At the ML-r²SCAN+U level, Ba4Sn3MoO12 [C2/c] shows a shear modulus of 91 GPa.
According to ML-r2SCAN, rhombohedral Ru₂O₃F₃ [R-3] has a shear modulus of 50 GPa.
According to ML-r2SCAN, La2TiMnIn8Pd4 [Amm2] has a shear modulus of 36 GPa.
At the ML-r2SCAN level, tetragonal PdTe₄ [P4/mmm] shows a shear modulus of 17 GPa.